Q: What does ML-r2SCAN+rVV10 with HSE06 band edges give for N_Se in cubic SrSe in Fm-3m, cubic (remark: further charges may be stable)?
A: The (0/-1) defect level above the top of the valence band is 1.47 eV.

Task: estimate the ML-r2SCAN with HSE06 band edges result for Mg on Y's site in Y2ZnS4 in Pnma (remark: further charges may be stable).
Answer: (0/-1) defect level above the top of the valence band 0.46 eV